Properties predicted by machine learning for possibly hypothetical materials:

ML-r²SCAN on a learned potential's paths run on ordered Mg₀.₇₅Hg₀.₂₅S (Pmn2₁), interstitial magnesium (Mgᵢ) diffusion, ion charge: 2, path: the easiest finished: migration barrier = 0.85 eV
ML-HSE06 run on NaHgF₃ (Pnma) finished: estimated energy band gap = 3.35 eV